# ML estimates for real and hypothetical materials (not first-principles results)

ML-r2SCAN gives InPd5La2 [P1] a ρ·λ of 29.5 ×10⁻¹⁶ Ω m². ML-r2SCAN predicts that PdSrN [P4/nmm] has a ρ·λ of 16.3 ×10⁻¹⁶ Ω m². ML-r2SCAN predicts that Al6PdK [P4/mmm] has a ρ·λ of 17.1 ×10⁻¹⁶ Ω m². ML-r2SCAN predicts that Nb4Co2In5 [P2/m] has a ρ·λ of 33.9 ×10⁻¹⁶ Ω m². ML-r2SCAN gives W14PtMo10In6Cr2 [P4/mmm] a ρ·λ of 21.6 ×10⁻¹⁶ Ω m². ML-r2SCAN predicts that OsTi3Hf2 [P63/mmc] has a ρ·λ of 17.1 ×10⁻¹⁶ Ω m². ML-r2SCAN predicts that La2Pd3PtGa2 [Pm] has a ρ·λ of 17.0 ×10⁻¹⁶ Ω m². ML-r2SCAN gives Ca2Ti5Al2GePd8Pt2 [R-3m] a ρ·λ of 26.2 ×10⁻¹⁶ Ω m². ML-r2SCAN predicts that UGeTe [I4/mmm] has a ρ·λ of 34.4 ×10⁻¹⁶ Ω m². ML-r2SCAN predicts that Sn2Cu2Li2Ca [R-3m] has a ρ·λ of 15.8 ×10⁻¹⁶ Ω m². ML-r2SCAN predicts that TiPtHf [P-62m] has a ρ·λ of 23.9 ×10⁻¹⁶ Ω m². ML-r2SCAN gives Si2Sc4Sn3O2 [I4/mmm] a ρ·λ of 24.0 ×10⁻¹⁶ Ω m².